Estimates, from a fitted model

# ML-estimated static dielectric constant; ML-estimated average volume per atom [Å³]; ML-estimated band-gap energy [eV]
Ba3Ca2Ta4O15: 35.3 13.9 4.04
Ba₂TbNb₀.₃Ta₀.₇Ce₀.₀₁₈O₆.₀₄: 37.2 15.3 3.92
Ca₅Sb₂As₂O₁₅: 12.2 13.0 4.58
Y₂H₆Te₃O₁₂: 10.7 12.1 4.15
Bi2MnCoO6: 28.8 12.1 1.29
Ca0.5Mg0.5S: 11.3 20 4.57
AgNb0.51O3Ta0.49: 405 12.2 2.78
Te0.99Se0.01: 40.1 34 0.35
Ba₀.₅₉Ca₀.₄₁TiO₃: 550 12.2 3.43
Sr3MgTa2O9: 27.4 12.8 4.49
SmBeGaSe₄: 12.5 23 2.26
As₄H₄NClO₆: 8.9 13.1 4.19
Er2P2PbO10: 11.3 12.4 3.82
Ba2HoNb0.97Zr0.03Ce0.018O6.04: 40.1 15.0 3.79
Tb0.99Pr0.01VO4 [I41/amd]: 10.8 13.6 3.60
Ba2Zn0.92Sr0.08Si2O7: 9.0 15.0 6.28
KNbNiO₄: 11.5 14.2 2.68
Ba₀.₁₄MnO₃Sr₀.₈₆: 44.7 12.0 2.40
Cu₂SiO₄: 7.6 10.6 2.60
Y₂Hf₉Ge₃S₂₇: 16.0 22 2.00
TlZnSFO₄: 10.8 14.4 4.82
K₂ZnC₄Sb₄: 8.6 28 2.21
Sr₂CdGe₂O₇: 9.6 15.1 4.43
CoSMoO6: 8.6 13.1 2.82
Zn₂Tb₃N₃O₁₄ [R3̄m]: 10.2 11.9 3.92
NaNbBeO4 [P4322]: 11.7 11.8 4.14
ScCr(FeO₃)₂: 20.7 10.2 1.66
Lu(NO₂)₃: 6.4 13.1 3.21
Ca₀.₂Lu₀.₈PO₄: 8.2 12.1 7.92
Ba2CoGe2Se6O: 9.9 27 1.94
CuSn(RhO₃)₂: 12.9 10.8 1.24